## Sr₂SnO₄ (Imma), indium replacing tin (In_{Sn})
ML-DD-RSH-CAM results
remark: further charges may be stable
(+/0) donor level above the valence band: 1.59 eV

## Ba₄FeSbO₈ (Cmmm), at a temperature of 300 K
ML-r2SCAN results
isotopically pure lattice thermal conductivity: 4.3 W m⁻¹ K⁻¹

## C3H4N9O3Rb (P-1), H and N on each other's sites, charge: 0
ML-r2SCAN results
defect formation energy E_form of a closely spaced antisite pair: 0.70 eV

## La2Ni3 on AlN(000-1)
ML-r2SCAN results
specific interfacial energy: 1.32 J/m^2